Surrogate-model predictions

Compound & Space group & Case & Theory & Remark & E(2+/+) - E$_{VBM}$ [eV] \\
\hline
alpha-quartz SiO2 & P3221 & Nb on Si's site next to Re on Si's site & ML-predicted HSE06 hybrid DFT & shallow levels aren't counted & 3.07 \\